an ML model of a dielectric-dependent hybrid+SOC gives the PbTiO$_3$/LaGaO$_3$ heterojunction, strained to LaAlO$_3$ (001) (remark: this method failed a lab check) a CBO (second layer relative to the first layer) of 2.08 eV. an ML model of a dielectric-dependent hybrid+SOC predicts that the AgNbO$_3$/YInO$_3$ heterojunction, strained to SrTiO$_3$ (001) (remark: this method failed a lab check) has a CBO (second layer relative to the first layer) of 2.05 eV. an ML model of a dielectric-dependent hybrid+SOC predicts that the NaSb$_{0.5}$Ta$_{0.5}$O$_3$/BaTiO$_3$ heterojunction, strained to Sr$_{0.5}$Ca$_{0.5}$SnO$_3$ (001) (remark: this method failed a lab check) has a CBO (second layer relative to the first layer) of -1.00 eV. an ML model of a dielectric-dependent hybrid+SOC gives the β-Ga$_{0.75}$Al$_{1.25}$O$_3$/β-Ga$_2$O$_3$ heterojunction, strained to β-BGaO$_3$ (010) (remark: this method failed a lab check) a CBO (second layer relative to the first layer) of -1.33 eV.